ML-HSE06 on a learned potential's paths gives Va_O migration in copper metavanadate [C2/m, No. 12] (ion charge: -2, path: the easiest) a migration barrier of 0.43 eV.

ML-HSE06 on a learned potential's paths predicts that Va_Mg migration in Mg4In3Cu6Ag2Ir [R-3, No. 148] (path: the easiest) has a migration barrier of 0.94 eV.